Estimated by a model fitted to DFT

Within estimated HSE06, an extra Mn atom between lattice sites paired with C occupying one Si site at nearest-neighbour distance in zinc-blende SiC is found to have a binding energy of the pair in charge state 0 of 1.62 eV.
The N_Si-Cu_i pair in diamond cubic Si (space group Fd-3m) was studied in surrogate HSE06, where its binding energy (positive if they attract) (N_Si(-1) + Cu_i(+1) → N_Si–Cu_i(0)) equals 1.51 eV.
The 1NN complex of substitutional Nb on the Si site with Li at an interstitial site in alpha-quartz SiO2 (space group P3221) was studied in ML-HSE06, where its pair binding energy (Nb_Si(+1) + Li_i(+1) → Nb_Si–Li_i(+2)) equals -0.93 eV.
Within ML-estimated HSE06, a nearest-neighbor pair of magnesium at an aluminum site and silver at an aluminum site in wurtzite AlN (space group P63mc) is found to have a neutral complex dissociation energy of 0.43 eV.
Within ML-HSE06, the Br_O-O_i pair in monoclinic HfO2 is found to have a binding energy (positive if they attract) (Br_O(+1) + O_i(-2) → Br_O–O_i(-1)) of 1.13 eV.
Within ML-HSE06, an interstitial H atom and an extra C atom between lattice sites on neighbouring sites in bixbyite In2O3 is found to have a pair binding energy (C_i(0) + H_i(+1) → C_i–H_i(+1)) of 0.94 eV.
The As_O-V_Sn complex in rutile SnO2 (space group P42/mnm) was studied in ML-estimated HSE06, where its complex binding energy, As_O(+5) + v_Sn(0) → As_O–v_Sn(+5) equals 6.72 eV.
Interstitial Cu next to interstitial H in diamond-cubic Ge was studied in ML-predicted HSE06, where its neutral complex dissociation energy equals 1.52 eV.
Cu interstitial [+2] in bixbyite Y2O3 was studied in ML-predicted r2SCAN, where its migration barrier equals 0.91 eV.
Within ML-predicted HSE06, Sc in place of one Ga atom next to an O interstitial in wurtzite GaN is found to have a defect-pair binding energy for Sc_Ga(0) + O_i(0) → Sc_Ga–O_i(0) of 0.56 eV.
Li on Al's site next to Zn on Al's site in α-Al2O3 was studied in estimated HSE06, where its binding energy in the neutral charge state equals 0.54 eV.
The Hf-on-In substitution and Cu on the In sublattice side by side in zinc-blende InP was studied in ML-estimated HSE06 (remark: shallow levels aren't counted), where its 0/-1 charge-state transition energy above the VBM equals 0.25 eV.
Within surrogate HSE06, Ge substituting for Mg in the first coordination shell of the Mg vacancy in rock-salt MgO (remark: shallow levels aren't counted) is found to have a thermodynamic charge transition level (+1/0) from the valence band of 0.45 eV.
The F interstitial directly beside the C vacancy in diamond was studied in surrogate HSE06, where its association energy for v_C(+1) + F_i(-1) → v_C–F_i(0) equals 5.01 eV.
A complex of the C-on-O substitution and one Te atom in place of a host O atom at nearest-neighbour separation in β-Ga2O3 (space group C2/m) was studied in ML-estimated HSE06, where its binding energy for C_O(0) + Te_O(0) → C_O–Te_O(0) equals 1 eV.
Within ML-HSE06, Se on As's site next to Si on As's site in cubic GaAs is found to have a binding energy (positive if they attract) (Se_As(+1) + Si_As(-1) → Se_As–Si_As(0)) of 0.28 eV.